Properties predicted by machine learning for materials that may not exist (not first-principles results).

## amorphous Ga48Zn36Hf16 oxide
ML-r²SCAN+rVV10 results
remark: a learned potential made the glass
Young's modulus: 108 GPa